Estimates, from a fitted model

compound | ML-estimated formation enthalpy [eV/atom]
Pr7O10 -3.8
HoYb₄K₂F₁₇ -4.1
LaBrSe -2.3
V5Al3 -0.24
Sc₃Gd -0.14